Machine-learning estimates, not calculations

| Formula | Method | Remark | Work of separation [J/m²] |
|---|---|---|---|
| C15 YRh2 (110) deposited on tetragonal ZnP2 (001) | ML-predicted r²SCAN+rVV10 | this method failed a lab check: work of separation | 2.35 |
| trigonal Sc2C (0001) deposited on cubic SrPd2 (100) | ML-predicted r²SCAN+rVV10 | - | 2.81 |
| Pt(111) on In2O3(01−12) (corundum structure) | ML-predicted r²SCAN+rVV10 | this method failed a lab check: a work of adhesion's change between two substrates | 1.76 |
| CuZn(110) on Ta-ended TaB2(0001) (aluminium diboride structure) | ML-predicted r²SCAN+rVV10 | this method has passed no lab check, and failed one on pairs that react | 3.99 |
| tetragonal Hf2Si (001) deposited on hexagonal BaAgP (10-10) | ML-predicted r²SCAN+rVV10 | this method failed a lab check: work of separation | 1.95 |
| tetragonal CuAlSe2 (110) deposited on orthorhombic ZrGeTe4 (010) | ML-predicted r²SCAN+rVV10 | - | 0.34 |
| tetragonal Zr2Ni (101) deposited on hexagonal C (0001) | ML-predicted r²SCAN+rVV10 | - | 1.2 |
| C15 YPt2 (111) deposited on trigonal Ti2O (0001) | ML-predicted r²SCAN+rVV10 | - | 5.05 |
| Pd (001) deposited on WB (112) | ML-predicted r²SCAN+rVV10 | this method has passed no lab check, and failed one on pairs that react | 4.17 |
| cubic BaSnO3 (110) deposited on 1:2 ordered perovskite Ba3MgNb2O9 (11-20) | ML-predicted r²SCAN+rVV10 | - | 2.42 |
| rhombohedral ZnTiO3 (0001) deposited on zinc-blende AlSb (111)A | ML-predicted r²SCAN+rVV10 | - | 1.41 |
| Tl (0001) deposited on Pd2Si (11−21) | ML-predicted r²SCAN+rVV10 | this method has passed no lab check, and failed one on pairs that react | 1.51 |